Learned estimates of DFT results for real and hypothetical materials (not first-principles results).

compound; space group; case; method; remark; result
AgTaO3/LaSc0.5Al0.5O3 interface on a (001) LSAT substrate; -; -; an ML model of a dielectric-dependent hybrid + spin-orbit coupling; this method failed a lab check; CBO (second layer − the first layer) 2.50 eV
Mn2Cu5; #12; neutral copper monovacancy (VCu), in the copper-rich limit; ML-DFT (r2SCAN); -; energy of formation 1.14 eV